1. Zn15AgSnS14O11 (C2/c): ML-r2SCAN and PBEsol+U static dielectric constant 11.5
2. Hf2B2O7 (P42/m): ML-r²SCAN static dielectric constant 15.7
3. O20Os3RuSi4 (I-4, tetragonal): ML-r2SCAN+U, with HSE06's ε∞ static dielectric constant 8.1
4. Gd3InO6 (P-3c1, trigonal): ML-r2SCAN and HSE06 static dielectric constant 14.5